Rough figures, taken from calculations and perturbed at random

compound, symmetry, case, functional, pairing energy for H(i)⁺ + H(i)⁺ -> (H(i)-H(i))²⁺ (energy cost of separating the pair) [eV]
HfO2, Pca21, interstitial H next to interstitial H, approximate HSE06, -0.28